A fitted model's guesses for materials that may not exist (not calculations)

Crystal  Functional  Remark  E_form [eV/atom]
a-Si0.63Al0.3Y0.07O1.815  ML-r2SCAN  a learned potential made the glass  -3.02
amorphous As28Sb33Se39  ML-r2SCAN+D3  a learned potential made the glass  -0.04
amorphous Sb45Si19S36  ML-r2SCAN+D3  a learned potential made the glass  -0.24
amorphous Si81Y11Sc8 oxynitride with 30% N  ML-r2SCAN  a learned potential made the glass  -2.42
a-As38Ge26S24Te12  ML-r2SCAN+D3  a learned potential made the glass  -0.01
a-Ga9S13Se70Si8  ML-r2SCAN+D3  a learned potential made the glass  -0.18
a-AlMgScOxNy (Al:Mg:Sc = 61:28:11, O:N = 95:5)  ML-r2SCAN  a learned potential made the glass  -3.00
a-SiAlOxNy (Si:Al = 57:43, O:N = 84:16)  ML-r2SCAN  a learned potential made the glass  -2.64